Estimated by a model fitted to DFT

## Pd(001)–B-terminated ScB$_2$(0001) interface
ML-predicted r²SCAN+rVV10 results
remark: this method has passed no lab check, and failed one on pairs that react
work of separation: 4.9 J/m²

## orthorhombic AlO$_2$H(100) covered by hexagonal BaAg$_5$(10$\bar{1}$0)
ML-predicted r²SCAN+rVV10 results
remark: this method failed a lab check: work of separation
work of separation: 0.7 J/m²

## rhombohedral Bi$_2$Te$_2$Se(0001) covered by fcc Pd(100)
ML-predicted r²SCAN+rVV10 results
remark: this method failed a lab check: work of separation
work of separation: 1.6 J/m²

## cubic SrS(100) covered by tetragonal CdSnP$_2$(100)
ML-predicted r²SCAN+rVV10 results
work of separation: 0.3 J/m²

## HfO$_2$(010) (Pbca) covered by cubic GaP(110)
ML-predicted r²SCAN+rVV10 results
work of separation: 1.4 J/m²

## I41/amd Sn(100) on I-42d CuInSe2(110)
ML-predicted r²SCAN+rVV10 results
remark: this method failed a lab check: work of separation
work of separation: 0.6 J/m²

## orthorhombic Pd$_3$Te$_2$(021) covered by orthorhombic Ir$_2$Si(001)
ML-predicted r²SCAN+rVV10 results
work of separation: 2.6 J/m²

## cubic YIr$_2$(100) covered by tetragonal MoO$_2$(001)
ML-predicted r²SCAN+rVV10 results
work of separation: 2.3 J/m²

## A15 Nb$_3$Te(111) covered by α-Al(111)
ML-predicted r²SCAN+rVV10 results
work of separation: 3.3 J/m²

## tetragonal Hf$_3$Te$_2$(001) covered by rhombohedral Ni$_3$Se$_2$(10$\bar{1}$1)
ML-predicted r²SCAN+rVV10 results
work of separation: 0.4 J/m²

## trigonal SrMg$_2$N$_2$(0001) covered by orthorhombic W$_2$C(101)
ML-predicted r²SCAN+rVV10 results
remark: this method failed a lab check: work of separation
work of separation: 2.8 J/m²

## I4/mmm Bi2O2Te(112) on Pnma SrZnO2(001)
ML-predicted r²SCAN+rVV10 results
work of separation: 1.3 J/m²

## tetragonal MoO$_2$(100) covered by body-centered tetragonal In(001)
ML-predicted r²SCAN+rVV10 results
work of separation: 0.7 J/m²

## hexagonal Ti$_2$InN(0001) covered by CaCu5-type ThIr$_5$(0001)
ML-predicted r²SCAN+rVV10 results
work of separation: 6.7 J/m²

## cubic Ba$_2$MgWO$_6$(100) covered by hexagonal Zr$_5$Al$_3$C(10$\bar{1}$0)
ML-predicted r²SCAN+rVV10 results
remark: this method failed a lab check: work of separation
work of separation: 2.4 J/m²

## P63/mmc RhTe(10-10) on Pm-3n V3Sb(110)
ML-predicted r²SCAN+rVV10 results
work of separation: 3.9 J/m²

## Au(001)–Ti-terminated Ti$_2$AlC(0001) interface
ML-predicted r²SCAN+rVV10 results
remark: this method has passed no lab check, and failed one on pairs that react
work of separation: 4.4 J/m²

## Pm-3m LaZn(100) on I4/mcm Nb5Ge3(211)
ML-predicted r²SCAN+rVV10 results
work of separation: 3.1 J/m²

## orthorhombic YGe(111) covered by orthorhombic PtGe(011)
ML-predicted r²SCAN+rVV10 results
work of separation: 1.9 J/m²

## Pm-3m ScAl3(111) on Pm-3m LaB6(111)
ML-predicted r²SCAN+rVV10 results
work of separation: 2.8 J/m²

## Pm-3m ScPd3(111) on R-3c CaCO3(10-14)
ML-predicted r²SCAN+rVV10 results
remark: this method failed a lab check: work of separation
work of separation: 1 J/m²

## P63/mmc Ru(0001) on R-3m HgIn(11-20)
ML-predicted r²SCAN+rVV10 results
work of separation: 2.4 J/m²

## Pnma SrTa2O6(100) on C2/c BiO2(100)
ML-predicted r²SCAN+rVV10 results
work of separation: 0.8 J/m²

## orthorhombic Zn$_2$SnO$_4$(010) [spinel (110)] covered by hexagonal WC(10$\bar{1}$0)
ML-predicted r²SCAN+rVV10 results
remark: this method failed a lab check: work of separation
work of separation: 2.3 J/m²